La3Al4Ge4 (C2/m)
functional: ML-r2SCAN
E_form: -0.62 eV/atom

Pd2CuY3Ge3 (P4/nmm, no. 129)
functional: ML-r2SCAN
plasma frequency ωp: 3.21 eV

non-crystalline zinc indium silicon oxide (Zn0.53In0.36Si0.11O1.29)
functional: ML-r2SCAN+rVV10
remark: a learned potential made the glass
ΔEf: -1.84 eV/atom

Ca0.5Pb0.5SnO3/La0.5Bi0.5GaO3 on K0.5Ag0.5Ta0.5Nb0.5O3(001)
functional: an ML model of a dielectric-dependent hybrid + SOC
remark: this method failed a lab check
band offset CBM(second layer) − CBM(first layer): 0.62 eV

RuCu2O5 (P1, no. 1), at T = 300 K
functional: ML-r2SCAN
kL (no isotope scattering): 3.8 W/m·K

V6Sr11O26 (P-1, no. 2)
functional: ML-r2SCAN
shear modulus G: 32.8 GPa

Y12Re5C15 (P3m1)
functional: ML-r2SCAN
plasma frequency ωp: 1.38 eV

TiLa9As6Se3N (P-3m1, no. 164)
functional: ML-r2SCAN
plasma frequency ωp: 1.84 eV

Ni2In3/β-Ga2O3(001)
functional: ML-r2SCAN with HSE06 band edges
remark: this method failed a lab check
electron Schottky barrier: 0.96 eV

LaSn3/O-terminated diamond(100)
functional: ML-r2SCAN with HSE06 band edges
remark: this method failed a lab check
electron Schottky barrier: 4.02 eV

TiO2(112) (I41/amd)/TiS3(001) interface
functional: ML-r2SCAN+rVV10 with HSE06 band edges
band offset VBM(film) − VBM(substrate): -2.57 eV

Rh10Co2Al9 (Fmmm, no. 69)
functional: ML-r2SCAN
predicted E_gap: 0.00 eV

AuBi (P4/mmm), (113) surface
functional: ML-r2SCAN+rVV10
work function Φ: 4.28 eV

R-3c LaAlO3(10-14) on P213 RhSi(110)
functional: ML-r2SCAN+rVV10
remark: this method failed a lab check
interface separation energy: 1.57 J/m²

Ga2CaSrO5 (P-1, no. 2)
functional: ML-r2SCAN, quasi-harmonic to first order
r2SCAN-calculated average linear thermal expansivity at T = 300 K: 10.1 ppm/°C

monolayer WSSe (Se side down) supported on In(101)
functional: ML-r2SCAN+rVV10 with HSE06 band edges
remark: this method failed a lab check
electron Schottky barrier: 0.70 eV